Neural-network predictions for real and hypothetical materials.

According to ML-r2SCAN shifted to the HSE06 gap, AgCuCaSiSe4 (I-4, No. 82) has an α at 589 nm (direct transitions only) of 0.1 per μm.
According to ML-r2SCAN+U shifted to the HSE06 gap, Ca6Co3ScO12 (C2, No. 5) has an α at 589 nm (direct transitions only) of 0.0 per μm.
At the ML-r2SCAN+rVV10 shifted to the HSE06 gap level, C16H14MnN8 (P2_1/c, No. 14) shows an α at 589 nm (direct transitions only) of 0.0 per μm.
At the ML-r2SCAN+rVV10 shifted to the HSE06 gap level, As(O2)F5 (Imm2, No. 44) shows an α at 589 nm (direct transitions only) of 0.0 per μm.
According to ML-r2SCAN+U shifted to the HSE06 gap, HfTiMoOsO8 (P4/mmm, No. 123) has an α at 589 nm (direct transitions only) of 17.6 per μm.
According to ML-r2SCAN shifted to the HSE06 gap, Tl2TeO4 (P2_12_12_1, No. 19) has an α at 589 nm (direct transitions only) of 0.0 per μm.
According to ML-r2SCAN+rVV10 shifted to the HSE06 gap, LiSSe2 (Pnma, No. 62) has an α at 589 nm (direct transitions only) of 11.2 per μm.
According to ML-r2SCAN+rVV10 shifted to the HSE06 gap, NiSb3O4Br3 (I4mm, No. 107) has an α at 589 nm (direct transitions only) of 0.0 per μm.
At the ML-r2SCAN+rVV10 shifted to the HSE06 gap level, NaLaTe4Se6 (P21/c) shows an α at 589 nm (direct transitions only) of 34.5 per μm.
According to ML-r2SCAN+rVV10 shifted to the HSE06 gap, BaSrPrNbO6 (P-1, No. 2) has an α at 589 nm (direct transitions only) of 0.0 per μm.
According to ML-r2SCAN+rVV10 shifted to the HSE06 gap, La2SiTeSe3 (I4/m, No. 87) has an α at 589 nm (direct transitions only) of 4.0 per μm.
According to ML-r2SCAN shifted to the HSE06 gap, Tm6Si4S17 (P-1, No. 2) has an α at 589 nm (direct transitions only) of 0.0 per μm.